monoclinic CoIrAlGe [P2/m, #10]
functional: ML-DFT-r2SCAN
absorption cross section per unit volume of a small sphere in water from 700 to 1350 nm: 7.36 μm²/μm³

Yb7BeHgB7P16 [F-43m]
functional: ML-DFT-r2SCAN
absorption cross section per unit volume of a small sphere in water from 700 to 1350 nm: 7.80 μm²/μm³

Mo4O5 [P63/mcm]
functional: ML-DFT-r2SCAN
absorption cross section per unit volume of a small sphere in water from 700 to 1350 nm: 6.30 μm²/μm³

Sr4CuIn3 [Pmm2]
functional: ML-DFT-r2SCAN
absorption cross section per unit volume of a small sphere in water from 700 to 1350 nm: 7.19 μm²/μm³

Ti3CoSi2 [P4/mmm]
functional: ML-DFT-r2SCAN
absorption cross section per unit volume of a small sphere in water from 700 to 1350 nm: 4.92 μm²/μm³

Y2Ni3AgN4 [P-4m2]
functional: ML-DFT-r2SCAN
absorption cross section per unit volume of a small sphere in water from 700 to 1350 nm: 9.5 μm²/μm³

orthorhombic Sc10ZnSb5 [Ibam, #72]
functional: ML-DFT-r2SCAN
absorption cross section per unit volume of a small sphere in water from 700 to 1350 nm: 7.54 μm²/μm³

Nb6Mo5Pb [Immm]
functional: ML-DFT-r2SCAN
absorption cross section per unit volume of a small sphere in water from 700 to 1350 nm: 3.16 μm²/μm³

ZnNbBi2 [I-42d]
functional: ML-r²SCAN+rVV10
absorption cross section per unit volume of a small sphere in water from 700 to 1350 nm: 4.49 μm²/μm³

orthorhombic UInCu7Sn3S12 [Pmm2, #25]
functional: ML-r²SCAN+rVV10
absorption cross section per unit volume of a small sphere in water from 700 to 1350 nm: 3.33 μm²/μm³

orthorhombic Ti4NbIr3 [Pmmm, #47]
functional: ML-DFT-r2SCAN
absorption cross section per unit volume of a small sphere in water from 700 to 1350 nm: 3.17 μm²/μm³

trigonal Cr3As2S [P-3m1, #164]
functional: ML-r²SCAN+rVV10
absorption cross section per unit volume of a small sphere in water from 700 to 1350 nm: 7.47 μm²/μm³

YHfNi2P2 [P63/mmc]
functional: ML-DFT-r2SCAN
absorption cross section per unit volume of a small sphere in water from 700 to 1350 nm: 8.01 μm²/μm³

monoclinic SrHf4O8 [C2/m, #12]
functional: ML-r²SCAN+rVV10
absorption cross section per unit volume of a small sphere in water from 700 to 1350 nm: 17.1 μm²/μm³

orthorhombic SmMn8Cd6Pd5Rh7 [Amm2, #38]
functional: ML-DFT-r2SCAN
absorption cross section per unit volume of a small sphere in water from 700 to 1350 nm: 4.76 μm²/μm³

monoclinic La4SnSeS2 [P2/m, #10]
functional: ML-r²SCAN+rVV10
absorption cross section per unit volume of a small sphere in water from 700 to 1350 nm: 13.2 μm²/μm³